Rough figures, taken from calculations and perturbed at random.

Approximate r2SCAN meta-GGA energy of segregation from the silicon interior to the interface for the O interstitial at the interface between Ge and the Si(001) substrate (incorporated dose: 0.84x10^14 at/cm2) (remark: a nearly equal site gives another shift): about -0.05 eV.
In this work, the energy of segregation from the silicon interior to the interface for C_Ge or C_Si at the Ge/Si(001) interface (incorporated dose: 1.69x10^14 at/cm2) at the approximate r2SCAN meta-GGA level is about -0.06 eV.
Estimated energy of segregation from the silicon interior to the interface for C in place of Ge or Si at the interface of Ge on Si(001) (1.69×10¹⁴ per cm²) (approximate HSE06 hybrid DFT): -0.1 eV.
With the approximate r2SCAN meta-GGA functional, the energy of segregation from the silicon interior to the interface for Sn substituting for Ge or Si at the Si$_{0.75}$Ge$_{0.25}$/Si(110) heterointerface (incorporated dose: 0.6x10^14 at/cm2) (remark: the alloy is an ordered stand-in) works out to -0.08 eV.
The approximate HSE06 hybrid DFT data give the segregation energy from bulk AlN for Be in place of Al or Ga at the interface of AlN on GaN(0001) (2.85×10¹⁴ per cm²) as about 0.05 eV.
With approximate HSE06 hybrid DFT, the energy of segregation from the silicon interior to the interface for C substituting for Ge or Si at the Si$_{0.75}$Ge$_{0.25}$/Si(110) heterointerface (incorporated dose: 1.19x10^14 at/cm2) (remark: the alloy is an ordered stand-in) is about -0.1 eV.
The approximate r2SCAN meta-GGA value of the segregation energy from bulk GaN for the Al$_{0.25}$Ga$_{0.75}$N/GaN(0001) heterojunction with an interfacial F interstitial (incorporated dose: 0.95x10^14 at/cm2) is about -0.2 eV.
System: Te replacing N at the interface between Al$_{0.25}$Ga$_{0.75}$N and the GaN(0001) substrate (incorporated dose: 2.85x10^14 at/cm2); functional: approximate HSE06 hybrid DFT; segregation energy from bulk Al$_{0.25}$Ga$_{0.75}$N: about -0.2 eV.
With approximate r2SCAN meta-GGA, the energy of segregation from the silicon interior to the interface for the GaP/Si(001) interface containing Cu interstitials (incorporated dose: 0.84x10^14 at/cm2) is 0.0 eV.
Approximate r2SCAN meta-GGA predicts the energy of segregation from the silicon interior to the interface for P substituting for Ge or Si at the Si$_{0.5}$Ge$_{0.5}$/Si(110) heterointerface (incorporated dose: 0.6x10^14 at/cm2) (remark: the alloy is an ordered stand-in) to be -0.04 eV.
Turning to Na as an interstitial at the interface of GaAs on Ge(110) (1.46×10¹⁴ per cm²), the approximate r2SCAN meta-GGA segregation energy from bulk GaAs amounts to -0.1 eV.
